Properties predicted by machine learning for real and hypothetical materials (not first-principles results)

## C11H14O3V2 (P2_1)
ML-r2SCAN+rVV10 results
density-of-states mass m_d* for holes: 12.2 m_0

## PbNaPO4 (Pmc2_1)
ML-r2SCAN results
density-of-states mass m_d* for holes: 3.62 m_0

## Tm4O4Se3 (Amm2)
ML-r2SCAN results
density-of-states mass m_d* for holes: 1.69 m_0

## GdCr3B4Se12 (R32)
ML-r2SCAN+U results
density-of-states mass m_d* for holes: 1.48 m_0

## InWS2NO (P21/c)
ML-r2SCAN+rVV10 results
density-of-states mass m_d* for holes: 2.66 m_0

## Bi10Nb8LiNaO36 (I2_12_12_1)
ML-r2SCAN results
density-of-states mass m_d* for holes: 4.0 m_0

## Sr2CsAs4IF28 (P2_1/m)
ML-r2SCAN results
density-of-states mass m_d* for holes: 17.0 m_0

## VNb3Ba2O12 (Pc)
ML-r2SCAN+U results
density-of-states mass m_d* for holes: 7.2 m_0